Estimated by a model fitted to DFT

At the ML-predicted r2SCAN+rVV10 level, a Nb$_{3}$Te(100)/La$_{2}$Sn$_{2}$O$_{7}$(100) stack (remark: this method failed a lab check: work of separation) shows a work of interfacial separation of 3.45 J m-2.
According to ML-predicted r2SCAN+rVV10, a Co$_{2}$B(211)/ZrN(100) stack has a work of interfacial separation of 3.05 J m-2.
At the ML-predicted r2SCAN+rVV10 level, a CuS$_{2}$(110)/Pt$_{5}$Se$_{4}$(001) stack shows a work of interfacial separation of 0.73 J m-2.
According to ML-predicted r2SCAN+rVV10, a MgCu$_{2}$(111)/SrMg$_{2}$Sb$_{2}$(0001) stack (remark: this method failed a lab check: work of separation) has a work of interfacial separation of 2.05 J m-2.
According to ML-predicted r2SCAN+rVV10, a Ta$_{2}$C(01$\bar{1}$1)/ZrSe$_{3}$(001) stack (remark: this method failed a lab check: work of separation) has a work of interfacial separation of 1.67 J m-2.
At the ML-predicted r2SCAN+rVV10 level, an Ag(111)/Nd$_{2}$O$_{3}$(01$\bar{1}$1) stack (remark: this method failed a lab check: work of separation) shows a work of interfacial separation of 0.84 J m-2.
At the ML-predicted r2SCAN+rVV10 level, a Mo$_{3}$Ge(111)/Nb$_{2}$Se(100) stack shows a work of interfacial separation of 2.84 J m-2.
At the ML-predicted r2SCAN+rVV10 level, P-3m1 CaMg2Bi2(10-11) on Pnma Ca2Si(100) shows a work of interfacial separation of 0.94 J m-2.